# Surrogate-model predictions for possibly hypothetical materials

With ML-r2SCAN+U, we obtain for orthorhombic Sc$_{4}$Cr$_{5}$WO$_{24}$ (Cmm2) (at 300 K) an isotopically pure lattice thermal conductivity of 1.1 W/(m K). With ML-DFT-r2SCAN, we obtain for the hexagonal Lu$_{5}$Cu$_{3}$(10$\bar{1}$0) surface (P6$_{3}$/mcm) a work function of 3.2 eV. Calculations on the SiGe (18.75% Ge)/In$_{0.25}$Ga$_{0.75}$As$_{0.625}$P$_{0.375}$ interface, coherently strained to (110)-oriented Si$_{0.78125}$Ge$_{0.21875}$ with ML-HSE06 + spin-orbit coupling (remark: this method failed a lab check) yield a hole barrier from the first layer into the second of -0.2 eV. Calculations on CsB4CN3 (P63/mmc) with ML-DFT-r2SCAN yield an electronic permittivity by r2SCAN of 4.8. Calculations on Al0.25Ga0.75N/AlAs on GaN(0001) with ML-HSE06 + spin-orbit coupling (remark: this method failed a lab check) yield an electron barrier from the first layer into the second of -0.1 eV. Calculations on Hf(0001) on ZnTiO3(0001) (ilmenite structure) with ML-r2SCAN+rVV10 (remark: this method failed a lab check) yield a work of separation of 2.8 J/m². Calculations on Zr replacing In in tetragonal AgInTe$_{2}$ (I$\bar{4}$2d) with ML-r2SCAN+rVV10 with HSE06 band edges (remark: further charges may be stable) yield a transition level above valence band (+1/0) of 0.9 eV. Calculations on Fm-3m CaS(100) on F-43m ZrCoBi(100) with ML-r2SCAN+rVV10 with HSE06 band edges yield a valence offset (film less substrate) of -2.2 eV. Calculations on cubic HfNbMoIr (F$\bar{4}$3m) with ML-DFT-r2SCAN yield a shear modulus of 110 GPa. With ML-r2SCAN+rVV10 with HSE06 band edges, we obtain for rhombohedral Bi$_{3}$Se$_{4}$ (0001) on orthorhombic Sc$_{2}$S$_{3}$ (001) (remark: this method failed a lab check) an electron barrier of 0.8 eV. Calculations on trigonal Ti$_{2}$V$_{5}$W$_{5}$ (P3m1) with ML-DFT-r2SCAN yield a predicted band gap of 0.0 eV. With ML-DFT-r2SCAN, we obtain for tetragonal Sr$_{2}$Ga$_{5}$ (I4/mmm) a plasma frequency of 3.7 eV.